Learned estimates of DFT results for real and hypothetical materials.

With ML-r²SCAN+rVV10, we obtain for the (010) facet of Al1 C2 F6 O6 Te2 in P-1 an estimated E_gap at the surface of 2.41 eV.
Calculations on Ir2 Si1 Ti2 in C2/c with ML-r2SCAN yield an estimated band gap with SOC of 0.00 eV.
With ML-r²SCAN+rVV10, we obtain for the (311) surface of Nd7O6Cl9 in P2/c an occupied surface-state energy relative to the VBM of 0.297 eV.
With ML-r2SCAN, we obtain for Ca1 Ho4 N4 in P2/m a θ_D of 402 K.
Calculations on Bi2 Ca1 O10 Y2 Zn1 in P-1 with ML-r²SCAN with spin–orbit coupling yield a spin splitting ΔE_VB of 0.00 meV.
With ML-r²SCAN+U, we obtain for Rb3Ni2PaO6 in C2/m an estimated band gap with SOC of 3.27 eV.
With ML-HSE06, we obtain for Ge3 Mg6 N20 Si7 Zn4 in P2_1 an average volume per atom of 11.0 Å^3/atom.
Calculations on InNiFeTaS4 in C2/m with ML-r²SCAN+rVV10 yield a mass density of 5.65 g/cc.
Calculations on Ca2 Ge2 Pb1 in P4/mbm with ML-r2SCAN yield a ħω_p,min of 3.57 eV.
With ML-r²SCAN+U and HSE06, we obtain for Sr2Ge(BO3)2 in C2/m a sum of IR intensities of 9813 km/mol.
Calculations on Ba5 Ca1 Te6 in C2/m (at 300 K) with ML-r²SCAN+rVV10 yield a heat-capacity-weighted relative anharmonic linewidth (% of phonon frequency) of 1.37.
With ML-r2SCAN, we obtain for Dy15SbO24 in R3 a constant-volume specific heat (Cv, 298 K) of 0.278 J g⁻¹ K⁻¹.
With ML-r2SCAN, we obtain for B1 Bi2 Rh8 in C2/m an interband ε_2 at 5 eV of 7.52.
With ML-r2SCAN, we obtain for Be3 Fe2 Hf3 Ni6 in P4/mmm a d(log moment)/d(log volume) of 1.67.
Calculations on Au4 C2 Mo1 Nb1 Sn1 Te8 in R3m with ML-r²SCAN+rVV10 yield a negative ratio of transverse to axial strain of 0.297.
Calculations on Ca3 Ni4 Sn2 in C2/m with ML-r2SCAN yield an absorption cross section per particle volume (C_abs/V) for a small sphere immersed in water, 700 to 1350 nm of 6.99 μm²/μm³.
Calculations on Hf2 In1 Pt1 in P2_1/m with ML-r2SCAN yield a C13 of 94 GPa.
Calculations on Ca3 Cr1 O3 in C2/m with ML-r²SCAN shifted to the HSE06 gap yield a birefringence value (Δn) at λ = 589 nm of 0.89.
With ML-r²SCAN+rVV10, we obtain for Fe2 Ge1 Sn3 Te6 Y14 in Cmme an interband ε_2 at 1.25 eV of 15.2.
Calculations on As2 Cu1 In3 Te2 in C2/c with ML-r²SCAN+rVV10 yield a CIELAB lightness L* of 65.9.
Calculations on Am3P2Se in Immm with ML-r2SCAN yield a mass density of 8.97 g/cc.
Calculations on graphite-type C(0001) with a V(110) overlayer with ML-r²SCAN+rVV10 (remark: this method failed a lab check) yield a min(W_sep, 2γ_metal) of 1.29 J/m².
With ML-r2SCAN, we obtain for YCu6Ge4 in I-42m a solar absorptance at zero transmittance of 35.1 %.
With ML-r²SCAN+U, we obtain for Cu2 Gd1 O5 Rb1 Y1 in P3m1 an energy separation to the next conduction band of the same spin of 0.24 eV.